At the ML-r2SCAN meta-GGA level, Zn3PN [R-3c] shows an effective hole mass for density of states calculations of 0.81 mₑ. At the ML-r2SCAN meta-GGA level, K2U3Cu2PbO13 [P1] shows an effective hole mass for density of states calculations of 5.3 mₑ. According to ML-r²SCAN+rVV10, HgBaS2 [Pmn21] has an effective hole mass for density of states calculations of 1.76 mₑ. According to ML-HSE06 with spin–orbit coupling, MoO3Sn [P-1] has an effective hole mass for density of states calculations of 1.15 mₑ. At the ML-r²SCAN+rVV10 level, C11H10Cu2 [P-1] shows an effective hole mass for density of states calculations of 7.2 mₑ. According to ML-r²SCAN+rVV10, zinc oxysulphate [P21/m] has an effective hole mass for density of states calculations of 4.2 mₑ. According to ML-r2SCAN meta-GGA, YRhS3 [P-1] has an effective hole mass for density of states calculations of 2.13 mₑ. At the ML-r²SCAN+rVV10 level, GeNa2Te4Th [P2/m] shows an effective hole mass for density of states calculations of 1.50 mₑ. At the ML-r2SCAN meta-GGA level, Ba2O9P2Te [P-1] shows an effective hole mass for density of states calculations of 7.8 mₑ. According to ML-r2SCAN meta-GGA, Sc4Se9Sr3 [Cmce] has an effective hole mass for density of states calculations of 0.72 mₑ. At the ML-r²SCAN+U level, Co5CuF26Ge6Zn [Cmmm] shows an effective hole mass for density of states calculations of 14.7 mₑ. At the ML-r²SCAN+rVV10 level, K2CaCdBr6 [P4mm] shows an effective hole mass for density of states calculations of 4.9 mₑ. According to ML-r²SCAN+rVV10, Cs2PtSSe [Imm2] has an effective hole mass for density of states calculations of 2.33 mₑ. According to ML-r²SCAN+rVV10, C18H18Bi2F6S4 [P-1] has an effective hole mass for density of states calculations of 5.4 mₑ. At the ML-r2SCAN meta-GGA level, Cd2F17La3NaSc [Cmmm] shows an effective hole mass for density of states calculations of 10.6 mₑ. According to ML-r2SCAN meta-GGA, As3GaO9 [Cc] has an effective hole mass for density of states calculations of 9.6 mₑ. According to ML-r²SCAN+rVV10, I5Rb4Tl [Immm] has an effective hole mass for density of states calculations of 5.1 mₑ. According to ML-r2SCAN meta-GGA, Y2VO4(AsO4) [I-4m2] has an effective hole mass for density of states calculations of 6.8 mₑ. According to ML-r²SCAN+rVV10, C28H34 [P-1] has an effective hole mass for density of states calculations of 6.1 mₑ. According to ML-r²SCAN+rVV10, AuCl5 [Cm] has an effective hole mass for density of states calculations of 4.3 mₑ. According to ML-r²SCAN+U, Cs5WO5 [C2/m] has an effective hole mass for density of states calculations of 4.8 mₑ. According to ML-r²SCAN+rVV10, Cl4Cs2Mg [I4/mmm] has an effective hole mass for density of states calculations of 7.6 mₑ. At the ML-r²SCAN+rVV10 level, C10H22MgN4O16P4 [P-1] shows an effective hole mass for density of states calculations of 11.9 mₑ. At the ML-r2SCAN meta-GGA level, BiCsO8W2 [I-4] shows an effective hole mass for density of states calculations of 6.2 mₑ.